Estimated by a model fitted to DFT

According to ML-estimated r2SCAN+rVV10, LiI(100) with an Ir$_{3}$Ge$_{7}$(110) overlayer (remark: this method failed a lab check: work of separation) has a separation work of 0.52 J m-2.
According to ML-estimated r2SCAN+rVV10, PdCoO$_{2}$(01-15) with a Nb$_{3}$Si(100) overlayer has a separation work of 4.23 J m-2.
According to ML-estimated r2SCAN+rVV10, Cmcm NaAlF4(010) on R-3m Bi2Se3(0001) has a separation work of 0.21 J m-2.
At the ML-estimated r2SCAN+rVV10 level, BaO$_{2}$(001) with a Ti$_{2}$InN(0001) overlayer (remark: this method failed a lab check: work of separation) shows a separation work of 6.57 J m-2.